# ML estimates for materials that may not exist (not first-principles results)

Formula & Space group & Theory & Remark & Result \\
\hline
amorphous H51O15Zr15B19 at 2.217 g/cm³ & - & ML-r²SCAN+rVV10 & a learned potential made the glass & elastic modulus (E) 153 GPa \\
ThCu4Si3(210) surface & P4/mmm & ML-DFT-r2SCAN & - & work function 4.0 eV \\
AgMgScF6 & P-31c & ML-DFT-r2SCAN & - & K0 51 GPa \\
a-SiO1.45N0.36/InP interface & - & ML-r²SCAN with hybrid band edges & a learned potential made the glass; this method failed a lab check & conduction-band offset ΔEc (insulator minus the semiconductor) 4.1 eV \\